Estimates from a network trained on simulations for materials that may not exist

In₃PdNa₃O₈ in P2₁2₁2₁, no. 19 by ML-DFT (r2SCAN) => effective mass of electrons 1.58 m0
WO₅PF in Cmcm, no. 63 by ML-HSE06+D3 => predicted band gap Eg 3.75 eV
Fe(110)/1L-MoTe₂ contact by ML-r²SCAN+rVV10 => unrelaxed W_sep 1.43 J/m^2
Mn₃N₂Al₂ in C2/m, no. 12 by ML-DFT (PBEsol) => electrical resistivity at 300 K 75 micro-ohm cm
Y₃As₃O₁₀ in C2, no. 5 by ML-r²SCAN, quasi-harmonic to first order => mean linear thermal expansion coefficient at room temperature from r2SCAN 5.9 ppm/K
La0.5Y0.5ScO3/KNb0.25Sb0.75O3 on SrTiO3(001) by an ML model of a dielectric-dependent hybrid+SOC (remark: this method failed a lab check) => CBO (KNb₀.₂₅Sb₀.₇₅O₃ − La₀.₅Y₀.₅ScO₃) -3.49 eV
AgAlTeF2 in P4/mmm by ML-DFT (r2SCAN) => predicted band gap Eg 0.26 eV
ScH₆P₃O₁₂ (0001) in R3c, no. 161 by ML-r²SCAN+rVV10 => surface energy 0.32 J/m^2
a-Si₀.₄₉Ba₀.₃₄Zr₀.₁₇O₁.₆₆ by ML-r²SCAN+rVV10 (remark: a learned potential made the glass) => formation energy -3.26 eV/atom
Al₄SrBa in Imm2, no. 44 by ML-DFT (r2SCAN) => predicted band gap Eg 0.00 eV
amorphous Mo58La23Zr19 oxide by ML-r²SCAN+rVV10 (remark: a learned potential made the glass) => density 5.41 g/cm3
a-Si₀.₃₈Ge₀.₃₉Al₀.₂₃O₁.₈₉ by ML-DFT (r2SCAN) (remark: a learned potential made the glass) => dielectric constant κ (static) 5.25